Values estimated by a neural network for materials that may not exist (not simulated directly):

ML-r²SCAN+rVV10 with HSE06 band edges run on Ge2OS (P2_1/m), germanium vacancy defect, under the most favorable growth conditions for the defect (remark: further charges may be stable) finished: formation energy with Fermi level in mid gap = 0.6 eV
ML-r²SCAN+rVV10 with HSE06 band edges run on Zn2GeSiAs4 (I-4), germanium vacancy defect, under the most favorable growth conditions for the defect (remark: further charges may be stable) finished: formation energy with Fermi level in mid gap = 2.1 eV
ML-r²SCAN with HSE06 band edges run on Gd2WO6 (Pmn2_1), nickel-for-tungsten substitution, under the most favorable growth conditions for the defect (remark: further charges may be stable) finished: formation energy with Fermi level in mid gap = 2.3 eV
ML-r²SCAN with HSE06 band edges run on GaPSe2S2 (Pccm), P on Se's site, in the growth that favours it most (remark: further charges may be stable) finished: formation energy with Fermi level in mid gap = 1.5 eV
ML-r²SCAN with HSE06 band edges run on BaPbF6 (barium hexafluoroplumbate(IV)) (R-3), hydrogen in an interstitial position, under the most favorable growth conditions for the defect (remark: further charges may be stable) finished: formation energy with Fermi level in mid gap = -0.1 eV
an ML model of the study of a defect (r²SCAN+rVV10, against HSE06's band edges, with one trapped carrier's self-interaction removed) run on Cd2Cr3IrS8 (R-3m), thulium-for-cadmium substitution (remark: further charges may be stable) finished: defect's formation energy in mid-gap, under the growth that favours it = 1.3 eV
ML-r²SCAN with HSE06 band edges run on Bi14Mo5O36 (C2), vanadium-for-molybdenum substitution, under the most favorable growth conditions for the defect (remark: further charges may be stable) finished: formation energy with Fermi level in mid gap = 0.3 eV
ML-r²SCAN with HSE06 band edges run on olivine-type Mg2SiSe4, hydrogen in an interstitial position, under the most favorable growth conditions for the defect (remark: further charges may be stable) finished: formation energy with Fermi level in mid gap = 1.8 eV
ML-r²SCAN+rVV10 with HSE06 band edges run on In2GeSe5 (P21/c), F on Se's site, in the growth that favours it most (remark: further charges may be stable) finished: formation energy with Fermi level in mid gap = 0.7 eV
an ML model of the study of a defect (r²SCAN, against HSE06's band edges, with one trapped carrier's self-interaction removed) run on Mg2ZnS3 (Imm2), Ag on Mg's site (remark: further charges may be stable) finished: defect's formation energy in mid-gap, under the growth that favours it = 0.4 eV
ML-r²SCAN with HSE06 band edges run on Ca2Al2O5 (C2A) (Fmmm), lithium-for-calcium substitution, under the most favorable growth conditions for the defect (remark: further charges may be stable) finished: formation energy with Fermi level in mid gap = 0.1 eV
ML-r²SCAN with HSE06 band edges run on SrWO4 (I41/a), F on O's site, in the growth that favours it most (remark: further charges may be stable) finished: formation energy with Fermi level in mid gap = 0.6 eV
ML-r²SCAN with HSE06 band edges run on CdS (cadmium monosulfide) (F-43m), phosphorus-for-sulfur substitution, under the most favorable growth conditions for the defect (remark: further charges may be stable) finished: formation energy with Fermi level in mid gap = 1.2 eV
ML-r²SCAN with HSE06 band edges run on W2O5Br2 (C2/m), interstitial bromine, under the most favorable growth conditions for the defect (remark: further charges may be stable) finished: formation energy with Fermi level in mid gap = 1.2 eV
ML-r²SCAN with HSE06 band edges run on Gd2HfO5 (Pmmn), F on O's site, in the growth that favours it most (remark: further charges may be stable) finished: formation energy with Fermi level in mid gap = -1.3 eV
ML-r²SCAN+rVV10 with HSE06 band edges run on K4CdAs2 (R-3m), Cd on As's site, in the growth that favours it most (remark: further charges may be stable) finished: formation energy with Fermi level in mid gap = 1.0 eV
an ML model of the study of a defect (r²SCAN, against HSE06's band edges) run on SiO2 (P43212), V on Si's site (remark: further charges may be stable) finished: defect's formation energy in mid-gap, under the growth that favours it = 1.2 eV
ML-r²SCAN with HSE06 band edges run on Sn6GeO8 (P63mc), interstitial H, in the growth that favours it most (remark: further charges may be stable) finished: formation energy with Fermi level in mid gap = 1.1 eV
ML-r²SCAN with HSE06 band edges run on MgTi2O5 (Cmmm), interstitial Mg, in the growth that favours it most (remark: further charges may be stable) finished: formation energy with Fermi level in mid gap = -2.0 eV
an ML model of the study of a defect (r²SCAN+rVV10, against HSE06's band edges) run on AgCuSiSe3 (Cc), interstitial H (remark: further charges may be stable) finished: defect's formation energy in mid-gap, under the growth that favours it = 1.4 eV
an ML model of the study of a defect (r²SCAN, against HSE06's band edges, with one trapped carrier's self-interaction removed) run on SiSn6GeTe8S8 (P-1), chlorine in an interstitial position (remark: further charges may be stable) finished: defect's formation energy in mid-gap, under the growth that favours it = 1.1 eV
ML-r²SCAN+rVV10 with HSE06 band edges run on BaSe2 (barium diselenide) (C2/c), bromine-for-selenium substitution, under the most favorable growth conditions for the defect (remark: further charges may be stable) finished: formation energy with Fermi level in mid gap = 0.9 eV
ML-r²SCAN with HSE06 band edges run on WSeS (tungsten sulfide selenide) (Pnnm), selenium vacancy defect, under the most favorable growth conditions for the defect (remark: further charges may be stable) finished: formation energy with Fermi level in mid gap = 1.9 eV
ML-r²SCAN with HSE06 band edges run on CaAl2S4 (calcium thioaluminate) (Fd-3m), sulfur antisite on the aluminum site, under the most favorable growth conditions for the defect (remark: further charges may be stable) finished: formation energy with Fermi level in mid gap = 1.8 eV